Surrogate-model predictions

polar orthorhombic HfO2, nearest-neighbor pair of tin at a hafnium site and lutetium replacing a hafnium atom by ML-HSE06 (remark: shallow levels aren't counted) => -1/-3 ionization level above the VBM 4.79 eV
monoclinic ZrO2, nearest-neighbor pair of a beryllium interstitial and carbon substituting for zirconium by ML-predicted HSE06 (remark: shallow levels aren't counted) => transition level above valence band (+2/0) 3.4 eV
CaF2 in Fm-3m, Ta_Ca-Y_Ca pair by ML-estimated HSE06 (remark: shallow levels aren't counted) => (+1/0) level measured from the valence band maximum 7.85 eV
zinc-blende SiGe in F-43m, B on Ge's site next to Mg on Si's site, an ordered alloy by ML-HSE06 (remark: shallow levels aren't counted) => E(0/-1) − E_VBM 0.09 eV
4H-SiC in P63mc, Ti atom occupying a C site beside a Ge atom occupying a Si site by ML-predicted HSE06 (remark: shallow levels aren't counted) => location of ε(+2/+1) above the valence band edge 0.48 eV
wurtzite AlN, Ga on Al's site next to Ta on Al's site by ML-predicted HSE06 (remark: shallow levels aren't counted) => +1/0 level, VBM-referenced 4.34 eV
wurtzite ZnO, complex of Br in place of one O atom and a Zn atom at an interstitial site by surrogate HSE06 (remark: shallow levels aren't counted) => transition level above valence band (+3/+1) 2.35 eV
alpha-Al2O3, indium at an aluminum site paired with sulfur at an oxygen site by estimated HSE06 (remark: shallow levels aren't counted) => transition level above valence band (0/-2) 7.47 eV
bulk hexagonal BN, yttrium substituting for boron paired with a boron vacancy by ML-predicted HSE06 (remark: shallow levels aren't counted) => (-2/-3) level measured from the valence band maximum 5.1 eV
cubic Y2O3 in Ia-3, C at an O site paired with Ge substituting for Y by ML-predicted HSE06 (remark: shallow levels aren't counted) => ε(+7/+5) referenced to the valence band edge 1.35 eV
wurtzite GaN in P63mc, substitutional hafnium on the gallium sublattice paired with interstitial beryllium by ML-predicted HSE06 (remark: shallow levels aren't counted) => +3/+1 charge-state transition energy above the VBM 2.84 eV
β-Si3N4 in P63/m, Zr on the Si sublattice immediately neighbouring a single H interstitial by estimated HSE06 (remark: shallow levels aren't counted) => transition level above valence band (+1/-1) 3.01 eV
Hf0.5Zr0.5O2 in hafnia's polar orthorhombic form, with Hf and Zr in alternate (001) planes, single As atom replacing Hf and substitutional Y on the Hf site on neighbouring sites by ML-estimated HSE06 (remark: shallow levels aren't counted) => ε(+1/0) − E_V 0.59 eV
2H-MoS2 in P63/mmc, Al in place of one Mo atom paired with C at a S site by ML-HSE06 (remark: shallow levels aren't counted) => ε(-1/-2) above the valence band maximum 0.69 eV